* Mg2Ag9Ga in P4/mmm, no. 123: ML-DFT-r2SCAN reflectance at 450 nm 66.1 %
* Ti2Ir3Ge2 in R3m: ML-DFT-r2SCAN reflectance at 450 nm 51.7 %
* HfZrMg in P4/nmm: ML-DFT-r2SCAN reflectance at 450 nm 59.0 %
* Ba2Cu4ZnGe3 in P-4m2, no. 115: ML-DFT-r2SCAN reflectance at 450 nm 41.8 %